Machine-learning estimates, not calculations

When P atom at an interstitial site [+3] in HfO2 (polar orthorhombic) is calculated with ML-predicted HSE06, the hopping barrier for long-range diffusion is 1.93 eV. We ran ML-predicted r2SCAN on Ga migration by the interstitial mechanism in ZnS (F-43m) (zinc-blende, charge +1) and found that its activation energy for migration is 1 eV. When migration of interstitial Fe in Y3Al5O12 (Ia-3d) (garnet, charge +1) is calculated with ML-r2SCAN, the rate-limiting migration barrier is 0.65 eV. When vacancy-assisted F on Te sites (with V_Te) in charge state +3 in zinc-blende ZnTe is calculated with ML-r2SCAN, the migration barrier is 1.45 eV. We ran surrogate r2SCAN on tantalum migration by the interstitial mechanism in Cu2O (Pn-3m) (cuprite, charge 0) and found that its migration barrier is 0.74 eV. When substitutional Mo on the Cd sublattice diffusing with a Cd vacancy [0] in zinc-blende CdTe is calculated with ML-r2SCAN, the migration barrier is 1.58 eV. We ran ML-predicted HSE06 on Br interstitial in the +3 charge state in BAs (F-43m) (zinc-blende) and found that its migration energy is 2.37 eV. When C_Ru bound to a nearest-neighbour Ru vacancy in Ru (hcp) is calculated with ML-r2SCAN, the migration barrier is 1.68 eV. We ran ML-estimated HSE06 on mobile interstitial W in charge state +4 in ZrO2 (P21/c) (monoclinic) and found that its migration energy is 2.55 eV. We ran ML-estimated r2SCAN on interstitial Ge atoms with charge -2 in Si3N4 (β-phase) and found that its long-range migration barrier is 0.36 eV. When mobile interstitial Ni, q = 0 in rhombohedral LaAlO3 is calculated with ML-estimated HSE06, the rate-limiting migration barrier is 1.26 eV. When interstitial Mn atoms [+3] in GeO2 (rutile) is calculated with estimated r2SCAN, the diffusion barrier is 0.78 eV. When interstitial W carrying total charge +6 in GaN (P63mc) (wurtzite) is calculated with surrogate r2SCAN, the migration barrier is 2.17 eV. When Ge on interstitial sites [+2] in orthorhombic YF3 is calculated with surrogate r2SCAN, the migration barrier is 1.37 eV. When mobile interstitial C with charge -2 in GaAs (zinc-blende) is calculated with ML-r2SCAN, the migration enthalpy is 1.02 eV. When Lu in interstitial configuration, q = +3 in Ga2O3 (C2/m) (β-phase) is calculated with ML-predicted HSE06, the long-range migration barrier is 1.35 eV. When C in interstitial configuration, q = +4 in zircon, ZrSiO4 is calculated with ML-estimated HSE06, the migration barrier is 1.87 eV. When Cu atom at an interstitial site in charge state +2 in SiC (3C) is calculated with estimated HSE06, the migration barrier is 1.93 eV. When C migration by the vacancy mechanism in Al2O3 (R-3c) (corundum, on O's site, paired with a vacancy of O, charge +2) is calculated with estimated r2SCAN, the migration enthalpy is 2.4 eV. We ran surrogate HSE06 on the interstitial B atom in the +3 charge state in bixbyite Y2O3 and found that its migration barrier is 2.13 eV. When the Mg_Si–V_Si complex in CoSi2 (Fm-3m) (fluorite-type) is calculated with estimated r2SCAN, the long-range migration barrier is 1.89 eV. We ran ML-HSE06 on the interstitial N atom in charge state +3 in ZnO (P63mc) (wurtzite) and found that its long-range migration barrier is 1.64 eV. When the interstitial Mn atom in the +3 charge state in Si2N2O (Cmc21) (orthorhombic) is calculated with surrogate HSE06, the migration enthalpy is 0.55 eV. When Te(C) diffusing via V(C) in the -2 charge state in diamond is calculated with surrogate r2SCAN, the hopping barrier for long-range diffusion is 9.77 eV. We ran ML-estimated r2SCAN on Ar on interstitial sites with charge 0 in Hf0.5Zr0.5O2 in hafnia's polar orthorhombic form, with Hf and Zr in alternate (001) planes and found that its rate-limiting migration barrier is 1.54 eV. When diffusing Sb interstitials with charge +3 in LiTaO3 (R3c) (rhombohedral) is calculated with ML-predicted HSE06, the migration barrier is 2.09 eV. We ran ML-estimated r2SCAN on H substituting Si and migrating via a Si vacancy in the 0 charge state in Si (diamond-cubic) and found that its migration enthalpy is 1.68 eV. We ran ML-predicted r2SCAN on O-site As with an adjacent O vacancy [-1] in HfSiO4 (zircon-type) and found that its migration barrier is 4.02 eV. When the Ta_Be-V_Be pair in charge state -1 in BeO (P63mc) (wurtzite) is calculated with ML-predicted r2SCAN, the migration barrier is 2.54 eV. We ran surrogate HSE06 on C migration by the interstitial mechanism in AlN (P63mc) (wurtzite, charge 0) and found that its hopping barrier for long-range diffusion is 1.84 eV. When the 0 state of S atom at an interstitial site in AlAs (F-43m) (zinc-blende) is calculated with surrogate HSE06, the diffusion barrier is 1.14 eV. We ran ML-HSE06 on Pd atom at an interstitial site, q = +2 in La2O3 (hexagonal) and found that its migration barrier is 1.43 eV.